Machine-learning estimates for materials that may not exist:

Within ML-HSE06 hybrid DFT, CsSn2VBr8 (P-1) is found to have a predicted band gap of 2.0 eV.
Within ML-HSE06 hybrid DFT, Al4Se3La (R3m) is found to have a predicted band gap of 0.0 eV.
Within ML-HSE06 hybrid DFT, trigonal BeZn4P12Pt (No. 165) is found to have a predicted band gap of 0.4 eV.
Within ML-HSE06 hybrid DFT, monoclinic PbB2O4 (No. 14) is found to have a predicted band gap of 5.0 eV.
Within ML-HSE06+D3, Al7GaGe4Te4 (I-42d) is found to have a predicted band gap of 1.5 eV.
MgSi4C3N2 (I-4m2) was studied in ML-HSE06 hybrid DFT, where its predicted band gap equals 2.5 eV.
Within ML-HSE06 hybrid DFT, monoclinic Rb2Li2P2Se6 (No. 14) is found to have a predicted band gap of 2.9 eV.
Within ML-HSE06 hybrid DFT, monoclinic Ag4CdN2S7 (No. 9) is found to have a predicted band gap of 1.9 eV.